Neural-network predictions

ML-r2SCAN+U and HSE06 predicts that CoBaF₄ (I4₁/a) has a static relative permittivity of 11.2.

ML-r2SCANh gives VCuK₂Se₂S₂ (C2) a static relative permittivity of 8.1.

ML-r2SCAN+U and HSE06 predicts that RhMnF₅ (C2/c) has a static relative permittivity of 7.2.

ML-r²SCAN gives CdAg₂SiSe₂O₂ (C2) a static relative permittivity of 11.9.